Learned estimates of DFT results for real and hypothetical materials (not calculations)

CsGdCdTe3 (Cmcm, orthorhombic); ML-r2SCAN+rVV10 (remark: without LO-TO splitting); top optical phonon: 166 cm-1
barium disilicate (Cmce, orthorhombic); ML-DFT-r2SCAN (remark: without LO-TO splitting); top optical phonon: 1068 cm-1
K2RbScHgF9 (C2/c, monoclinic); ML-DFT-r2SCAN (remark: without LO-TO splitting); top optical phonon: 536 cm-1
Nb3P4 (I-43m, cubic); ML-DFT-r2SCAN (remark: without LO-TO splitting); top optical phonon: 406 cm-1
Ba3Sc2MoO9 (P-3m1); ML-DFT-r2SCAN (remark: without LO-TO splitting); top optical phonon: 804 cm-1
Sr4LiTeO7 (P-31m, trigonal); ML-DFT-r2SCAN (remark: without LO-TO splitting); top optical phonon: 633 cm-1
LuCuW2O8 (P2/c); ML-DFT-r2SCAN (remark: without LO-TO splitting); top optical phonon: 880 cm-1
Ba7Sn21TeS2O28 (R3, rhombohedral); ML-r2SCANh (remark: without LO-TO splitting); top optical phonon: 684 cm-1
CaPt4P6 (R-3, rhombohedral); ML-DFT-r2SCAN (remark: without LO-TO splitting); top optical phonon: 491 cm-1
MnLu2O4 (Pnma, orthorhombic); ML-r2SCANh (remark: without LO-TO splitting); top optical phonon: 674 cm-1
Na3BiO3 (P21/c); ML-r2SCAN+rVV10 (remark: without LO-TO splitting); top optical phonon: 620 cm-1
Ca4PtSn3 (Pmm2); ML-DFT-r2SCAN (remark: without LO-TO splitting); top optical phonon: 201 cm-1
K2CrGaS4 (Cc, monoclinic); ML-r2SCAN+rVV10 (remark: without LO-TO splitting); top optical phonon: 415 cm-1
La2MnTiO6 (P21/c); ML-r2SCAN+U (remark: without LO-TO splitting); top optical phonon: 670 cm-1
LaTa2O5N (Pnma); ML-r2SCANh (remark: without LO-TO splitting); top optical phonon: 952 cm-1
ScZr3 (Pm-3m); ML-DFT-r2SCAN (remark: without LO-TO splitting); top optical phonon: 182 cm-1
Mg3Tl2CdBi2Se8 (R-3m, rhombohedral); ML-DFT-r2SCAN (remark: without LO-TO splitting); top optical phonon: 258 cm-1
Li3GeBO5 (Pmmm, orthorhombic); ML-r2SCANh (remark: without LO-TO splitting); top optical phonon: 1181 cm-1
L21 ZrPd2In; ML-DFT-r2SCAN (remark: without LO-TO splitting); top optical phonon: 168 cm-1
ZnFeSn(PO4)3 (R3c); ML-r2SCAN+U (remark: without LO-TO splitting); top optical phonon: 1232 cm-1
RuCuSi2 (P4/nmm); ML-DFT-r2SCAN (remark: without LO-TO splitting); top optical phonon: 412 cm-1
MgTa2N4 (R-3, rhombohedral); ML-DFT-r2SCAN (remark: without LO-TO splitting); top optical phonon: 963 cm-1
NiCl2 (Fd-3m); ML-r2SCAN+U+rVV10 (remark: without LO-TO splitting); top optical phonon: 290 cm-1
SrLaGaO4 (P21/c); ML-DFT-r2SCAN (remark: without LO-TO splitting); top optical phonon: 724 cm-1